crystal; space group; method; DOS at the Fermi level (SOC included) [per eV per atom]
La20Ta3Nb2Ag10Te5; P1; ML-r²SCAN+rVV10; 0.79
La₈PtAs₃Te₄; No. 166; ML-r²SCAN+rVV10; 0.495
Mo₅Sr₂; No. 87; ML-r²SCAN; 0.67
AlMo₂Mn₉; No. 8; ML-r²SCAN; 0.66
CoLaTe3; Pnma; ML-r²SCAN+rVV10; 0.230
Rh2NiW; I4/mmm; ML-r²SCAN; 0.84
Sr₆Co₆Si₃Pt₂F; No. 160; ML-r²SCAN; 0.308
Si₂HfGa₃; No. 8; ML-r²SCAN; 0.257